Q: What does ML-r2SCAN give for Ga<sub>3</sub>Zr<sub>5</sub> (P6<sub>3</sub>/mcm)?
A: The estimated band gap is 0.00 eV.

Task: estimate the ML-r2SCAN result for BaMg4Ag (Pmma).
Answer: estimated band gap 0.00 eV